Surrogate-model predictions

compound  method  remark  interfacial work of separation [J/m^2]
orthorhombic Zr₃AlN(010) with a hexagonal Co(10-11) overlayer  estimated r2SCAN+rVV10  -  4.46
cubic SrO(100) with a cubic MgTe₂(100) overlayer  estimated r2SCAN+rVV10  -  0.4
P4/mmm PdHg(111) on P63/mmc Ru2B3(10-10)  estimated r2SCAN+rVV10  -  2.94
cubic GeTe(110) with an orthorhombic Sr₃P₄(100) overlayer  estimated r2SCAN+rVV10  -  0.82
hexagonal NbN(10-10) with an orthorhombic Pd₃S(111) overlayer  estimated r2SCAN+rVV10  -  1.88
orthorhombic SrCaSi(101) with a tetragonal YSi₂(101) overlayer  estimated r2SCAN+rVV10  this method failed a lab check: work of separation  1.44
half-Heusler LiAlSi(110) with an orthorhombic KAuO₂(010) overlayer  estimated r2SCAN+rVV10  -  0.57
P-43m Cu3VS4(100) on Cmc21 SrBi2Ta2O9(100)  estimated r2SCAN+rVV10  -  0.66
orthorhombic RuSb₂(110) with a tetragonal NbTe₄(111) overlayer  estimated r2SCAN+rVV10  this method failed a lab check: work of separation  1.05
B20 PdGa(111) with a tetragonal Ni₂B(110) overlayer  estimated r2SCAN+rVV10  -  3.99
rhombohedral SmSI(0001) with a tetragonal CuMnAs(001) overlayer  estimated r2SCAN+rVV10  this method failed a lab check: work of separation  0.55
interface between Ag(001) and YB-ended YB₂(11−21)  estimated r2SCAN+rVV10  this method has passed no lab check, and failed one on pairs that react  1.94